Machine-learning estimates, not calculations

[ML-estimated HSE] baddeleyite-type hafnium oxide, pair made of the vanadium interstitial and the carbon interstitial: association energy (positive means attraction) for Cᵢ′′ + vanadiumᵢ′ -> (Cᵢ–vanadiumᵢ)′′′ = 0.95 eV
[estimated HSE06] wurtzite GaN, 1NN complex of an extra H atom between lattice sites with the Si-on-N substitution: fixed-charge binding energy for Si_N(0) + H_i(+1) → Si_N–H_i(+1) = 0.65 eV
[ML-predicted HSE06] rutile SnO2, extra, interstitial hydrogen atom beside magnesium at a tin site: binding energy when E_F lies at the valence band's top = 0.38 eV
[surrogate HSE06] 4H-SiC, aluminum substituting for carbon paired with boron at a silicon site: binding energy for all-neutral constituents = 2.57 eV
[estimated HSE06] monoclinic ZrO2 [P21/c], Cl_O-Sn_Zr pair: energy released by the reaction Cl_O(+1) + Sn_Zr(-2) → Cl_O–Sn_Zr(-1) = 0.87 eV
[ML-estimated HSE06] silicon, Au on Si's site next to interstitial N: binding energy (positive if they attract) (Au_Si(-1) + N_i(0) → Au_Si–N_i(-1)) = 1.41 eV
[estimated HSE06] CaF2 [Fm-3m], Ga on F's site next to a vacancy of Ca: binding energy, neutral complex from neutral partners = 9.69 eV
[ML-predicted HSE06] alpha-quartz SiO2, beryllium replacing a silicon atom paired with substitutional gallium on the silicon sublattice: pair binding energy for a Fermi level at the conduction band's bottom = -2.01 eV
[ML-estimated HSE06] wurtzite AlN, Mo_Al substitutional defect and a single O interstitial on neighbouring sites: fixed-charge binding energy (q = -3) = -0.01 eV
[ML-predicted HSE06] bulk hexagonal BN, B_N-Ca_B pair: binding energy of the pair in charge state +3 = 4.32 eV
[ML-predicted HSE06] α-Al2O3, complex of Ca at an Al site and an extra, interstitial Cl atom: binding energy with pair and constituents neutral = 3.28 eV
[estimated HSE06] diamond (C), C_i interstitial next to a Ni_i interstitial: binding energy (positive if they attract) (Fermi level at the conduction band's bottom) = 2.95 eV
[ML-estimated HSE06] diamond-cubic Ge [Fd-3m], nearest-neighbour pair of a single Fe interstitial and the As_Ge substitutional defect: binding energy for all-neutral constituents = 0.04 eV
[ML-predicted HSE06] bixbyite In2O3 [Ia-3], C on In's site next to F on O's site: binding energy (positive if they attract) (between neutral defects) = 0.7 eV
[estimated HSE06] Hf0.5Zr0.5O2 in hafnia's polar orthorhombic form, with Hf and Zr in alternate (001) planes, nearest-neighbour configuration of an extra K atom between lattice sites and one C atom in place of a host O atom: charge-conserving binding energy for C_O(+2) + K_i(+1) → C_O–K_i(+3) = -0.01 eV